{"formula": "Ruddlesden-Popper Ca3Ti2O7 (100) contacted by antiperovskite Ti3AlN (100)", "xc": "ML-r2SCAN+rVV10 with HSE06 band edges", "remark": "this method failed a lab check", "ΦBn [eV]": 0.26}
{"formula": "orthorhombic MoO3 (100) contacted by tetragonal NbTe4 (100)", "xc": "ML-r2SCAN+rVV10 with HSE06 band edges", "remark": "this method failed a lab check", "ΦBn [eV]": 0.31}
{"formula": "orthorhombic K2PtS2 (001) contacted by cubic ErSb (100)", "xc": "ML-r2SCAN+rVV10 with HSE06 band edges", "remark": "this method failed a lab check; 4f levels left out", "ΦBn [eV]": 1.94}
{"formula": "cubic SrTe (100) contacted by cubic TiRu (111)", "xc": "ML-r2SCAN+rVV10 with HSE06 band edges", "remark": "this method failed a lab check", "ΦBn [eV]": 0.50}